Estimates for ideal, clean interfaces

With surrogate r2SCAN+rVV10, we obtain for the NiAs(10-10) (P63/mmc)/Ta(110) (Im-3m) interface a work of separation of 3.5 J/m².

With surrogate r2SCAN+rVV10, we obtain for the Zn(0001)–C(111) (diamond structure) interface (remark: this method failed its lab check) a work of separation of 0.7 J/m².

Calculations on the TiGa3(101) (I4/mmm)/YAg(100) (Pm-3m) interface with surrogate r2SCAN+rVV10 yield a work of separation of 3 J/m².

With surrogate r2SCAN+rVV10, we obtain for Fm-3m LuS(100) on I41/a CaWO4(001) (remark: this method failed a lab check: work of separation) a work of separation of 1.4 J/m².

Calculations on P4/mmm TiAl(001) on Fm-3m CdF2(111) with surrogate r2SCAN+rVV10 (remark: this method failed a lab check: work of separation) yield a work of separation of 2.3 J/m².

Calculations on the CoB(210) (Pnma)/MgMoN2(10-10) (P63/mmc) interface with surrogate r2SCAN+rVV10 (remark: this method failed a lab check: work of separation) yield a work of separation of 2 J/m².

Calculations on the MgPd(111) (Pm-3m)/Pt2Si(100) (I4/mmm) interface with surrogate r2SCAN+rVV10 yield a work of separation of 3.1 J/m².

With surrogate r2SCAN+rVV10, we obtain for Pm-3m NdB6(111) on P63/mmc MoS2(0001) (remark: this method failed a lab check: work of separation) a work of separation of 0.4 J/m².

With surrogate r2SCAN+rVV10, we obtain for the WSi2(110) (I4/mmm)/NaMgF3(010) (Pnma) interface (remark: this method failed a lab check: work of separation) a work of separation of 0.7 J/m².

Calculations on P63/mmc Ho(10-10) on Pnma Ir3Si4(100) with surrogate r2SCAN+rVV10 yield a work of separation of 4.2 J/m².

Calculations on the TiTc(110) (Pm-3m)/TiO2(110) (P42/mnm) interface with surrogate r2SCAN+rVV10 (remark: this method failed a lab check: work of separation) yield a work of separation of 2.3 J/m².

With surrogate r2SCAN+rVV10, we obtain for the Ru(0001) (P63/mmc)/CoAl(100) (Pm-3m) interface a work of separation of 5.3 J/m².